{"formula": "(0001)-oriented YSb(BO₃)₂ surface", "sg": "R3̄, rhombohedral", "case": "from the bulk band edges", "xc": "ML-hybrid DFT (HSE06)", "IP [eV]": 5.98}
{"formula": "(110)-oriented beryllium silicon nitride surface", "sg": "Pna2₁, orthorhombic", "case": "from the bulk band edges", "xc": "ML-DFT (r2SCAN)", "IP [eV]": 7.26}